Predictions of a model fitted to DFT for real and hypothetical materials:

orthorhombic Cs$_2$MgBr$_3$F (Immm, No. 71) / ML-r2SCAN+rVV10 / distance to the next valence band: 0.029 eV
AgBe4SbO7 (P6_3mc) / ML-r²SCAN / hydrostatic bulk modulus: 208 GPa
triclinic C$_7$H$_5$FrO$_5$ (P$\bar{1}$, No. 2) / ML-r2SCAN+rVV10 / distance to the next conduction band: 0.06 eV
monoclinic TiV$_3$O$_9$ (Cc, No. 9) / ML-r2SCAN+U and HSE06 / elastic constant (C66): 37.3 GPa
monoclinic Zn$_3$(PO$_4$)$_2$ (P2$_1$/c, No. 14), interstitial P / ML-r2SCAN with HSE06 band edges (remark: further charges may be stable) / transition level below conduction band (+1/0): 1.34 eV
SbIn3N4 (Pmn21), interstitial N, in the growth that favours it most / ML-r2SCAN with HSE06 band edges (remark: further charges may be stable) / formation energy with Fermi level at valence band top (charge -1): 4.90 eV
tetragonal LaPd$_2$RhAs (P4/nmm, No. 129) / ML-r²SCAN / interband ε2 (1.25 eV): 26.1
orthorhombic AgCd$_2$GaS$_4$ (100) on top of hexagonal MoTe$_2$ (0001) / ML-r2SCAN+rVV10 with HSE06 band edges / conduction offset (film less substrate): -0.14 eV
monoclinic Rb$_2$NaRu(CN)$_6$ (P2$_1$/c, No. 14) / ML-r²SCAN / Debye temperature of the mean phonon frequency: 919 K
C18H36Ta8O8Nb2 (P-1) / ML-r2SCAN+rVV10 / distance to the next conduction band: 0.14 eV
LaGdErZrN4 (R-3m) / ML-r²SCAN / states at Fermi level: 0.168 per eV per atom
triclinic Co$_2$TiSi$_4$O$_{12}$ (P$\bar{1}$, No. 2) / ML-r2SCAN+U shifted to the HSE06 gap / birefringence at long wavelengths: 0.058